Approximate values from a learned model for real and hypothetical materials.

ML-r²SCAN+rVV10 predicts that As4CuZr (space group C2/m, No. 12) has a reflectance (450 nm) of 50.4 %.

ML-r²SCAN+U gives GdNbO3 (space group Pnma) a hole mass (along c) of 2.30 m_e.

ML-r²SCAN with HSE06's shift predicts that amorphous In50Y40Si10 oxide (remark: a learned potential made the glass; this method failed a lab check) has a refractive index at 633 nm of 1.992.

ML-r²SCAN gives SnPSe2 (space group P-6m2) a reflectance (650 nm) of 40.8 %.